{"compound": "a-As₃₇Te₁₀S₅₃", "method": "ML-r2SCAN+D3", "remark": "a learned potential made the glass", "formation energy [eV/atom]": -0.02}
{"compound": "Cs₂CdSnSe₄", "space_group": "C2/c", "system": "(110)-oriented surface, from the bulk band edges", "method": "ML-r2SCAN+rVV10", "ionization energy [eV]": 4.42}
{"compound": "Cu₃Au(111) in contact with YF₃(111)", "method": "ML-r2SCAN+rVV10", "remark": "this method failed a lab check", "work of separation [J/m²]": 0.53}
{"compound": "amorphous 25.8La₂O₃–41.1MgO–26.5SiO₂–6.6Y₂O₃ (mol%)", "method": "ML-r2SCAN+rVV10", "remark": "a learned potential made the glass", "density [g/cm³]": 4.79}